Estimates, from a fitted model

Columns: ML-estimated bulk modulus K [GPa]; ML-estimated energy of formation [eV/atom]; ML-estimated Debye temperature θ_D [K]
ordered TiIn0.5Ga0.5 is 105 -0.35 376
YGdO3 is 144 -3.86 438
LaInSiPt2 is 126 -1.00 227
Zn0.74Fe0.1656Co0.0144Mg0.08Al2O4 is 211 -3.05 748
K3Zr4F19 is 30.6 -3.83 284
Mn2GaC (P6_3/mmc, No. 194) is 145 -0.15 479
Zn2Mn3Co is 109 -0.15 396
EuSi2C9 is 122 -0.02 536
Cs2SBr6 is 13.5 -1.01 124
Li3AlVPS7 (P2_1/m, No. 11) is 39.2 -1.16 341
Ti0.9Ni0.1 is 109 -0.08 342
PrZnIn5 (P4/mmm, No. 123) is 56 -0.37 213
Cs3CrO8 is 25.8 -1.30 185
TaW3Ni2 is 278 -0.11 349
CuPbSe2 is 49.6 -0.32 164
Mn0.97Mg0.02Ca0.009Sr0.001SiO3 is 105 -2.77 558
TmV2 is 91 0.00 210
Cr2GeO4 is 133 -2.06 496
Bi0.8B1.2O3 is 53 -2.11 330
LaSc2Ag is 52 -0.19 216
SrBi is 32.7 -0.95 156
Zr1.92Nb0.08MgC is 102 -0.57 403
Sr3ZnRu2O9 is 136 -2.16 379
SiC0.9763Au0.0407Ir0.015 is 193 -0.26 872
Ca8CdB6Sb12 is 43.7 -0.49 230
F3O6Sm3W is 133 -3.55 376
YAs12Pd4 is 105 -0.41 282
CaKF3 is 50 -3.74 419
Gd0.01Y0.99Mn2Bi2 is 46.5 -0.38 196
Nd2Sc2O is 70 -1.34 309
Hf0.5Zr0.5 is 100 -0.06 238
CRu3 (Pnma, No. 62) is 307 0.07 448